Formula & Space group & System & Theory & Remark & Result \\
\hline
K3WOS3Cl & Pca21 & interstitial H & ML-HSE & further charges may be stable & (0/-1) acceptor level above the valence band 2.90 eV \\
TcCl3 (2L) & - & - & ML-r²SCAN+rVV10 & this method failed a lab check & work of adhesion (W_ad) 0.226 J/m² \\